A fitted model's guesses for materials that may not exist:

- rhombohedral TlMo6Co8 (space group R-3, No. 148), (10-11) face: an ML model of the study of adsorption in HSE06 (starting from r2SCAN+rVV10's structures) HSE06 ΔE_ads(H) -0.81 eV
- orthorhombic Sr2InGaS5 (space group Cmc21, No. 36), (010) face: an ML model of the study of adsorption in HSE06 (starting from r2SCAN+rVV10's structures) ΔE_ads(CO) at the HSE06 level -0.25 eV
- HfFe (space group Pm-3m), (110) surface: an ML model of the study of adsorption in HSE06 (starting from r2SCAN's structures) ΔE_ads(CO) at the HSE06 level -2.76 eV
- tetragonal Mg3CuAg2 (space group P4/mmm, No. 123), (110) face: ML-RPBE CH3 adsorption energy (RPBE) 0.96 eV
- K3In3Si20 (space group Pm-3n), (110) surface: an ML model of the study of adsorption in HSE06 (starting from r2SCAN's structures) HSE06 ΔE_ads(H) -0.70 eV
- rhombohedral NdAlH6 (space group R-3m, No. 166), (10-17) face: an ML model of the study of adsorption in HSE06+D4 (starting from r2SCAN's structures) energy of adsorption of hydrogen from D4-corrected HSE06 0.46 eV
- tetragonal NMg3 (space group I4/mmm, No. 139), (112) face: ML-r2SCAN r2SCAN-calculated sulfur adsorption energy ΔE_S -2.56 eV
- tetragonal MgBaSe2 (space group I-42d, No. 122), (105) face: an ML model of the study of adsorption in HSE06 (starting from r2SCAN's structures) HSE06 ΔE_ads(H) 1.45 eV
- orthorhombic CoPd2Au3Be4 (space group Amm2, No. 38), (001) face: an ML model of the study of adsorption in HSE06+D4 (starting from r2SCAN's structures) energy of adsorption of nitrogen from D4-corrected HSE06 0.52 eV
- orthorhombic SrTa5VGa5Ru2 (space group Immm, No. 71), (110) face: an ML model of the study of adsorption in HSE06+D4 (starting from r2SCAN's structures) energy of adsorption of sulfur from D4-corrected HSE06 -3.26 eV
- hexagonal Pd3Sc2S6 (space group P63/mmc, No. 194), (0001) face: an ML model of the study of adsorption in HSE06+D4 (starting from r2SCAN's structures) energy of adsorption of oxygen from D4-corrected HSE06 2.04 eV
- HoCr4Al8 (space group I4/mmm), (100) surface: an ML model of the study of adsorption in HSE06 (starting from r2SCAN's structures) HSE06 ΔE_ads(O) -2.13 eV
- CoSn3 (space group Cmcm), (001) surface: ML-RPBE sulfur adsorption energy calculated with the RPBE functional -0.38 eV
- cubic Hf2SiAgGeAu (space group F-43m, No. 216), (111) face: an ML model of the study of adsorption in HSE06+D4 (starting from r2SCAN+rVV10's structures) CO adsorption energy (HSE06+D4) -1.65 eV
- orthorhombic IrFe5Cr7 (space group Imm2, No. 44), (031) face: ML-RPBE oxygen adsorption energy calculated with the RPBE functional -1.50 eV
- orthorhombic Pr3Pt4Ga4 (space group Immm, No. 71), (114) face: ML-RPBE nitrogen adsorption energy calculated with the RPBE functional -0.13 eV
- monoclinic NpFe2Ge2 (space group C2/m, No. 12), (100) face: ML-RPBE hydrogen adsorption energy calculated with the RPBE functional -0.32 eV
- Zr5AlZn3 (space group P63/mcm), (10-10) surface: an ML model of the study of adsorption in HSE06 (starting from r2SCAN's structures) HSE06 ΔE_ads(H) -1.23 eV
- CrTi15S32 (space group P-6m2), (0001) surface: an ML model of the study of adsorption in HSE06 (starting from r2SCAN's structures) HSE06 ΔE_ads(O) 1.82 eV
- tetragonal Mn3B2 (space group P4/mbm, No. 127), (201) face: ML-r2SCAN r2SCAN-calculated nitrogen adsorption energy ΔE_N -1.10 eV
- hexagonal ZnMn3N2 (space group P63/mmc, No. 194), (10-11) face: ML-RPBE hydrogen adsorption energy calculated with the RPBE functional -0.35 eV
- Ti2Pt3 (space group Immm), (110) surface: ML-RPBE hydrogen adsorption energy calculated with the RPBE functional -0.39 eV
- tetragonal ScZr2Rh2 (space group I4/mmm, No. 139), (105) face: an ML model of the study of adsorption in HSE06 (starting from r2SCAN's structures) HSE06 ΔE_ads(O) -3.14 eV
- Rb2CeW3O12 (space group R-3m), (0001) surface: ML-RPBE hydrogen adsorption energy calculated with the RPBE functional -0.60 eV
- orthorhombic SrPd2Ga (space group Pmmn, No. 59), (001) face: ML-RPBE sulfur adsorption energy calculated with the RPBE functional -1.82 eV
- hexagonal YHfTaB6 (space group P6mm, No. 183), (11-26) face: an ML model of the study of adsorption in HSE06 (starting from r2SCAN's structures) ΔE_ads(H2O) at the HSE06 level -1.19 eV
- tetragonal MnSn4 (space group I4/mmm, No. 139), (114) face: ML-RPBE hydrogen adsorption energy calculated with the RPBE functional 0.23 eV
- ZrMn4Ga8 (space group I4/mmm), (100) surface: ML-BEEF-vdW, on RPBE's structures adsorption energy ΔE_O calculated with the BEEF-vdW functional -0.73 eV
- orthorhombic KIrFeGeAs (space group Imm2, No. 44), (001) face: an ML model of the study of adsorption in HSE06+D4 (starting from r2SCAN's structures) OH adsorption energy (HSE06+D4) -0.17 eV
- rhombohedral V4BiTe2CSe2 (space group R-3m, No. 166), (0001) face: ML-r2SCAN H2O adsorption energy (r2SCAN) -0.17 eV
- Ir2NbAl (space group Fm-3m), (331) surface: an ML model of the study of adsorption in HSE06+D4 (starting from r2SCAN's structures) energy of adsorption of hydrogen from D4-corrected HSE06 -0.75 eV
- orthorhombic MoIr (space group Pmma, No. 51), (100) face: ML-RPBE CO adsorption energy (RPBE) -1.75 eV